Formula & Space group & System & Method & Remark & Result \\
\hline
ordered Rb₀.₅K₁.₅ZnSn & Pm & - & ML-r²SCAN & - & effective hole mass 1.31 m0 \\
MgZn4Te5 & I-4m2 & at 300 K & ML-r2SCAN+rVV10 & - & phonon thermal conductivity of the isotopically pure crystal 12.2 W/m-K \\
amorphous Y49C32P19 oxynitride with 25% N & - & - & ML-r²SCAN & a learned potential made the glass & low-frequency dielectric constant 13.6 \\
(010)-oriented InAl$_{2}$As$_{3}$ surface & #9 & - & ML-r2SCAN+rVV10 & - & surface energy 0.86 J m⁻² \\